Machine-learning estimates for materials that may not exist:

formula & symmetry & case & functional & remark & result \\
\hline
amorphous Mo46Hf33La21 oxide & - & - & ML-r2SCAN+rVV10 & a learned potential made the glass & Young's modulus 70 GPa \\
hexagonal Zr2N2Se & P6_3/mmc, hexagonal & Dy atom occupying a Zr lattice site & ML-HSE06 hybrid DFT & further charges may be stable; 4f levels left out & transition level above valence band (0/-1) 0.0 eV \\